## monoclinic Ba6Y2PtTa3O18 in Cc, No. 9
ML-r2SCAN shifted to the HSE06 gap results
index of refraction along c at a wavelength of 589 nm: 2.1